compound	space group	method	absorption cross section per particle volume (C$_{abs}$/V) for a small sphere immersed in water, 700 to 1350 nm [μm²/μm³]
La4Sn8Ge3Bi	C2	ML-r²SCAN+rVV10	3.6
Pd$_{6}$Sc$_{5}$La	Cmmm, no. 65	ML-r²SCAN	6.7
Zn$_{3}$Pt$_{2}$MgY$_{2}$	Cm, no. 8	ML-r²SCAN	5.3
GaCuRhMn	I$\bar{4}$m2, no. 119	ML-r²SCAN	5.2